FePO3Br·2H2O in P-1 / ML-r2SCAN+U+rVV10 (remark: without LO-TO splitting) / top optical phonon: 3659 cm⁻¹
AgB$_{24}$O$_{48}$Sc$_{7}$ in P-31m, trigonal, scandium vacancy diffusion, ion charge: -1, path: the easiest / ML-HSE06 on a learned potential's paths / migration barrier: 2.49 eV
HfSe$_{2}$ (hafnium selenide) in Fm-3m, cubic, (331) surface plane, from the bulk band edges / ML-r2SCAN / ionization potential: 5.65 eV
In2SnB2PtSeS4 in P213 / ML-r2SCAN+rVV10 / energy of formation: -0.51 eV per atom
Cu$_{5}$INaO$_{15}$P$_{2}$ in Pbca, orthorhombic / ML-r2SCAN / hole mass: 11.4 m_e
CdO$_{24}$P$_{6}$Sn$_{4}$ in R-3, rhombohedral / ML-r2SCAN / static permittivity: 7.5
Fd-3m MgAl2O4(110) on Immm CsS(011) / ML-r2SCAN+rVV10 with HSE06 band edges / valence offset (film less substrate): -3.02 eV
CsPaO$_{3}$ (cesium protactinium oxide) in R-3, rhombohedral, (0001) surface plane / ML-r2SCAN / ionization potential: 3.08 eV